Surrogate-model predictions

crystal, symmetry, system, functional, result
diamond-cubic Ge, Fd-3m, nearest-neighbour configuration of the Bi-on-Ge substitution and a single Nb atom replacing Ge, surrogate HSE06, pair binding energy for a Fermi level at the conduction band's bottom 0.73 eV
wurtzite AlN, P63mc, Si on Al's site next to interstitial Ni, ML-HSE06, "complex binding energy, Si_Al(+1) + Ni_i(0) → Si_Al–Ni_i(+1) 0.2 eV"
HfO2, Pca21, Nb_Hf-Sr_Hf pair, estimated HSE06, energy released by the reaction Nb_Hf(-2) + Sr_Hf(-2) → Nb_Hf–Sr_Hf(-4) -0.3 eV
monoclinic ZrO2, -, Cl on O's site next to P on O's site, ML-predicted HSE06, binding energy (positive if they attract) (between neutral defects) 3.05 eV
cubic BAs, -, 1NN complex of Li occupying one B site with Li substituting for B, ML-estimated HSE06, binding energy for E_F pinned at the conduction band's bottom -1.53 eV
ceria (CeO2), -, Nb in place of one Ce atom paired with Ni in place of one Ce atom, estimated HSE06, association energy for Nb_Ce(-1) + Ni_Ce(-2) → Nb_Ce–Ni_Ce(-3) 0.31 eV
wurtzite ZnO, -, interstitial Zn beside Ti on the Zn site, ML-predicted HSE06, binding energy of the neutral pair -0.06 eV
orthorhombic Si2N2O, -, Ga_Si-Li_Si complex, estimated HSE06, charge-conserving binding energy for Ga_Si(-1) + Li_Si(-3) → Ga_Si–Li_Si(-4) -1.96 eV